{"formula": "Sr2GeAs2", "sg": "Cmc21", "xc": "ML-r2SCAN shifted to the HSE06 gap", "onset of direct absorption at 1 per μm [eV]": 1.07}
{"formula": "C6H4N2O2S3", "sg": "P21/c", "xc": "ML-r2SCAN+rVV10 shifted to the HSE06 gap", "onset of direct absorption at 1 per μm [eV]": 2.54}
{"formula": "Si3Sb4", "sg": "P-43m", "xc": "ML-r2SCAN shifted to the HSE06 gap", "onset of direct absorption at 1 per μm [eV]": 0.94}
{"formula": "In6Te11Se4", "sg": "Cm", "xc": "ML-r2SCAN+rVV10 shifted to the HSE06 gap", "onset of direct absorption at 1 per μm [eV]": 1.65}